Estimated by a model fitted to DFT

With ML-estimated r²SCAN+rVV10, we obtain for Pm-3m Ti3AlN(110) on P63/mmc Cd(0001) an interface separation energy of 2.61 J m-2.
Calculations on the Zr5Ge3 (10-10)/TiW (110) [bcc (110)] interface with ML-estimated r²SCAN+rVV10 yield an interface separation energy of 4.37 J m-2.